Estimated by a model fitted to DFT

Task: estimate the surrogate r²SCAN+rVV10 result for Fm-3m Th(100) on Pmmn CuTe(001).
Answer: work of separation 1.86 J/m²

Q: What does surrogate r²SCAN+rVV10 give for the Ca2ZnN2(001) [I4/mmm]/BaS3(001) [P-421m] interface?
A: The work of separation is 0.5 J/m².

Q: What does surrogate r²SCAN+rVV10 give for the MnPd(101) [P4/mmm]/Pr(0001) [P63/mmc] interface?
A: The work of separation is 2.72 J/m².

Task: estimate the surrogate r²SCAN+rVV10 result for the Ni(111) [Fm-3m]/MnPd(001) [P4/mmm] interface.
Answer: work of separation 4.16 J/m²

Task: estimate the surrogate r²SCAN+rVV10 result for P63/mmc Ti2AlC(0001) on Pbcn Mo2C(101).
Answer: work of separation 4.58 J/m²

Q: What does surrogate r²SCAN+rVV10 give for the VB(010) [Cmcm]/YCu5(10-10) [P6/mmm] interface?
A: The work of separation is 3.8 J/m².

Task: estimate the surrogate r²SCAN+rVV10 result for the RuAl(111) [Pm-3m]/CuAl2(110) [I4/mcm] interface.
Answer: work of separation 5.13 J/m²

Q: What does surrogate r²SCAN+rVV10 give for the Pt6Si5(001) [P21/m]/NbPd3(101) [I4/mmm] interface?
A: The work of separation is 4.3 J/m².